Machine-learning estimates, not calculations

HfSiO$_{4}$ (hafnium silicate) (space group I4$_{1}$/amd), N–vacancy pair moving on the O sublattice, zircon-type, neutral; ML-r2SCAN; migration barrier 3.14 eV
AlN (aluminum nitride), Ni–Ca complex (Ni$_\text{i}$–Ca$_\text{Al}$); estimated HSE06 (remark: shallow levels aren't counted); transition level ε(0/1−) measured down from the CBM 2.35 eV
monoclinic zirconium dioxide, Li–C complex (Li$_\text{i}$–C$_\text{O}$); ML-predicted HSE06 (remark: shallow levels aren't counted); transition level ε(5+/1+) measured from the VBM 2.72 eV
HfO$_{2}$ (hafnia) (space group Pca2$_{1}$), Co–Sr complex (Co$_\text{i}$–Sr$_\text{Hf}$); ML-estimated HSE06 (remark: shallow levels aren't counted); transition level ε(2−/3−) measured from the VBM 5.31 eV
Si2N2O (space group Cmc21), Nb on Si's site next to O on N's site; ML-HSE06 (remark: shallow levels aren't counted); transition level ε(2−/4−) measured from the VBM 6.57 eV
In$_{2}$O$_{3}$ (indium(III) oxide) (space group Ia-3), Ga$_\text{i}$ diffusion, bixbyite, +3 charge state; ML-predicted r2SCAN; migration barrier 0.95 eV
InP (indium phosphide), vacancy–W complex (V$_\text{P}$–W$_\text{In}$); ML-predicted HSE06 (remark: shallow levels aren't counted); transition level ε(2+/1+) measured from the VBM 0.79 eV
4H-SiC (space group P63mc), B on C's site next to Ga on C's site; ML-predicted HSE06 (remark: shallow levels aren't counted); transition level ε(1+/0) measured down from the CBM 2.57 eV
GaN (gallium nitride), Cl–Sc complex (Cl$_\text{i}$–Sc$_\text{Ga}$); ML-HSE06; binding energy of the complex (energy released on pairing) for Sc$_\text{Ga}^{0}$ + Cl$_\text{i}^{1-}$ ⇌ (Sc$_\text{Ga}$–Cl$_\text{i}$)$^{1-}$ 0.66 eV
β-silicon nitride (space group P6$_{3}$/m), Mg–Be complex (Mg$_\text{Si}$–Be$_\text{Si}$); ML-HSE06 (remark: shallow levels aren't counted); transition level ε(1−/2−) measured from the VBM 1.35 eV
α-Al2O3 (space group R-3c), Si on Al's site next to interstitial K; surrogate HSE06; binding energy of the complex (energy released on pairing) for Si$_\text{Al}^{1-}$ + K$_\text{i}^{1-}$ ⇌ (Si$_\text{Al}$–K$_\text{i}$)$^{2-}$ 2.37 eV
SiGe (space group F-43m), Co migration by the interstitial mechanism, ordered zinc-blende, charge +1; surrogate r2SCAN; migration barrier 0.57 eV
diamond cubic Si (space group Fd-3m), interstitial Cu next to interstitial H; ML-predicted HSE06 (remark: shallow levels aren't counted); transition level ε(2+/0) measured down from the CBM 1.1 eV
rutile germania (space group P4$_{2}$/mnm), In–Ca complex (In$_\text{Ge}$–Ca$_\text{Ge}$); estimated HSE06; binding energy of the complex (energy released on pairing) for neutral defects 0.79 eV
C (carbon) (space group Fd-3m), Pd–vacancy pair moving on the C sublattice, diamond-cubic, neutral; estimated HSE06; migration barrier 7.83 eV
WS2 (space group P63/mmc), Hf migration by the interstitial mechanism, bulk 2H, charge +1; ML-predicted r2SCAN; migration barrier 1.73 eV
CdTe (cadmium telluride), Zr–P complex (Zr$_\text{Cd}$–P$_\text{Cd}$); surrogate HSE06; binding energy of the complex (energy released on pairing) for P$_\text{Cd}^{1+}$ + Zr$_\text{Cd}^{2+}$ ⇌ (P$_\text{Cd}$–Zr$_\text{Cd}$)$^{3+}$ -0.26 eV
ZB GaAs, Br on As's site next to S on As's site; estimated HSE06 (remark: shallow levels aren't counted); transition level ε(3+/1+) measured down from the CBM 0.63 eV
ZnO (zinc oxide), Hf–F complex (Hf$_\text{Zn}$–F$_\text{O}$); ML-predicted HSE06; binding energy of the complex (energy released on pairing) for F$_\text{O}^{1+}$ + Hf$_\text{Zn}^{2+}$ ⇌ (F$_\text{O}$–Hf$_\text{Zn}$)$^{3+}$ -1.19 eV
rutile tin dioxide, Zr–Si complex (Zr$_\text{Sn}$–Si$_\text{Sn}$); surrogate HSE06; binding energy of the complex (energy released on pairing) for Si$_\text{Sn}^{1+}$ + Zr$_\text{Sn}^{1+}$ ⇌ (Si$_\text{Sn}$–Zr$_\text{Sn}$)$^{2+}$ 0.2 eV
InGaZnO4 (space group P2/m), Ta on In's site next to a vacancy of Ga, an ordered alloy; surrogate HSE06 (remark: shallow levels aren't counted); transition level ε(2+/0) measured from the VBM 0.99 eV
TiO$_{2}$ (titanium dioxide) (space group P4$_{2}$/mnm), F$_\text{i}$ diffusion, rutile, +1 charge state; surrogate HSE06; migration barrier 1.94 eV
α-quartz silica (space group P3$_{2}$21), Be–Ag complex (Be$_\text{i}$–Ag$_\text{Si}$); ML-predicted HSE06; binding energy of the complex (energy released on pairing) for Ag$_\text{Si}^{3-}$ + Be$_\text{i}^{2+}$ ⇌ (Ag$_\text{Si}$–Be$_\text{i}$)$^{1-}$ 4.66 eV
LiTaO$_{3}$ (lithium tantalate) (space group R3c), Ca$_\text{i}$ diffusion, rhombohedral, +2 charge state; ML-r2SCAN; migration barrier 2.06 eV
MoS$_{2}$ (molybdenum disulphide) (space group P6$_{3}$/mmc), H$_\text{i}$ diffusion, bulk 2H, +1 charge state; ML-estimated HSE06; migration barrier 0.63 eV
cubic calcium fluoride, N–Nb complex (N$_\text{i}$–Nb$_\text{Ca}$); estimated HSE06 (remark: shallow levels aren't counted); transition level ε(4+/2+) measured from the VBM 2.09 eV
AlAs (aluminum arsenide), Zr–Te complex (Zr$_\text{Al}$–Te$_\text{As}$); estimated HSE06 (remark: shallow levels aren't counted); transition level ε(2+/1+) measured from the VBM 1.22 eV
hexagonal lanthana (space group P-3m1), Y–C complex (Y$_\text{La}$–C$_\text{La}$); surrogate HSE06 (remark: shallow levels aren't counted); transition level ε(3−/5−) measured from the VBM 4.37 eV
BeO (beryllium oxide) (space group P6$_{3}$mc), P$_\text{i}$ diffusion, wurtzite, +1 charge state; estimated r2SCAN; migration barrier 1.47 eV
2H-tungsten diselenide, H–Hf complex (H$_\text{i}$–Hf$_\text{W}$); surrogate HSE06; binding energy of the complex (energy released on pairing) for E$_{F}$ = E$_{v}$ + E$_{g}$/2 1.12 eV
monoclinic gallium(III) oxide, vacancy–Ta complex (V$_\text{Ga}$–Ta$_\text{Ga}$); ML-predicted HSE06; binding energy of the complex (energy released on pairing) for neutral defects 5.85 eV
zinc-blende GaP (space group F-43m), Fe on Ga's site next to interstitial K; ML-estimated HSE06; binding energy of the complex (energy released on pairing) for n-type limit, E$_{F}$ = E$_{c}$ 0.6 eV